Machine-learning estimates, not calculations

Fm-3m NbN(100) on I4/mmm La2BiO2(103) by estimated r2SCAN+rVV10 → work of separation 1.36 J/m²
AlB2-type ThNi2(0001) on top of hexagonal CrSb(0001) by estimated r2SCAN+rVV10 → work of separation 4.42 J/m²
P6/mmm YSi2(10-11) on Pm-3m ZrIr3(110) by estimated r2SCAN+rVV10 → work of separation 4.77 J/m²
β-Ta2N(0001) on top of hexagonal C(0001) by estimated r2SCAN+rVV10 → work of separation 1.38 J/m²